Calculated results with some random noise added

approximate HSE06 run on 3C-SiC (space group F-43m), C_Si-P_Si complex finished: binding energy (Fermi level at the conduction band's bottom) = 0.03 eV